Formula & Symmetry & Case & Method & Result \\
\hline
Al2PbO4 & P4322 & at 300 K & ML-r2SCAN+U & isotopically pure lattice thermal conductivity 2.12 W/(m K) \\
ZnGa$_2$ZrN$_4$ (zinc gallium zirconium nitride) & I$\bar{4}$2m & temperature: 300 & ML-DFT (r2SCAN) & mean lattice thermal conductivity with one isotope of each element at 300 K by the Boltzmann equation in r2SCAN 50 W/(m K) \\
Rb$_3$IrH$_6$ (rubidium iridium hydride) & Fm$\bar{3}$m & at T = 300 K & ML-DFT (r2SCAN) & isotopically pure lattice thermal conductivity 2.63 W/(m K) \\
AgZnGaF$_6$ (silver zinc gallium fluoride) & P$\bar{3}$1c & at T = 300 K & ML-DFT (r2SCAN) & isotopically pure lattice thermal conductivity 1.61 W/(m K) \\
Sc$_2$Ag$_2$Te$_3$S & Cm & at T = 300 K & ML-DFT (r2SCAN) & isotopically pure lattice thermal conductivity 0.83 W/(m K) \\
Fr3HI2 & P-3m1 & - & ML-DFT (r2SCAN) & mean lattice thermal conductivity with one isotope of each element at 300 K by the Boltzmann equation in r2SCAN 0.48 W/(m K) \\
Ti$_2$Sb$_2$BrClO$_{12}$ & P4$_2$nm & at T = 300 K & ML-DFT (r2SCAN) & isotopically pure lattice thermal conductivity 5.8 W/(m K) \\
CuNiV$_2$O$_7$ (copper nickel vanadium oxide) & C2 & at T = 300 K & ML-r2SCAN+U & isotopically pure lattice thermal conductivity 1.69 W/(m K) \\
PoCl$_3$ & R$\bar{3}$m & at T = 300 K & ML-r2SCAN+rVV10 & isotopically pure lattice thermal conductivity 0.79 W/(m K) \\
LaFeO$_3$ (lanthanum ferrite) & Pnma & at T = 300 K & ML-r2SCAN+U & isotopically pure lattice thermal conductivity 4.9 W/(m K) \\
CaGa$_2$O$_4$ (calcium gallate) & P6$_3$ & - & ML-DFT (r2SCAN) & mean lattice thermal conductivity with one isotope of each element at 300 K by the Boltzmann equation in r2SCAN 1.68 W/(m K) \\
TlBC$_4$N$_4$ (thallium tetracyanoborate) & I4$_1$/a & at T = 300 K & ML-DFT (r2SCAN) & isotopically pure lattice thermal conductivity 0.82 W/(m K) \\